{"formula": "amorphous B₂₁Fe₆₇Sc₁₂", "xc": "ML-DFT (r2SCAN)", "remark": "a learned potential made the glass", "mean coordination": 12.0}
{"formula": "amorphous Fe81Ta8B6Si5", "xc": "ML-DFT (r2SCAN)", "remark": "a learned potential made the glass", "mean coordination": 12.5}